Estimated by a model fitted to DFT

| formula | symmetry | system | theory | migration barrier [eV] |
|---|---|---|---|---|
| Si (silicon) | - | vacancy-mediated Mn diffusion on the Si sublattice, q = 0 | estimated r2SCAN | 1.3 |
| ZnO | P63mc | N migration by the vacancy mechanism, wurtzite, on O's site, paired with a vacancy of O, charge -1 | estimated r2SCAN | 2.69 |
| GaSb (gallium antimonide) | - | Co hopping between interstitial positions, q = 0 | ML-predicted r2SCAN | 0.28 |
| WC-type tantalum nitride | - | vacancy-mediated Si diffusion on the N sublattice | surrogate r2SCAN | 5.35 |
| ZnTe (zinc telluride) | - | Sn hopping between interstitial positions, q = 0 | ML-predicted r2SCAN | 0.66 |
| GaN (gallium nitride) | - | S hopping between interstitial positions, q = +2 | surrogate HSE06 | 1.47 |
| orthorhombic yttrium fluoride | - | Au hopping between interstitial positions, q = +3 | ML-estimated r2SCAN | 1.94 |
| β-silicon nitride | - | Ga hopping between interstitial positions, q = -1 | ML-r2SCAN | 0.21 |